Rough figures, taken from calculations and perturbed at random

Compound & Case & Theory & Remark & Complex binding energy for total charge -1 [eV] \\
\hline
monoclinic HfO2 & Zr_Hf-V_Hf pair & approximate HSE06 & the host may rearrange around Zr_Hf–v_Hf(-1); the host may rearrange around v_Hf(-1) & 0.25 \\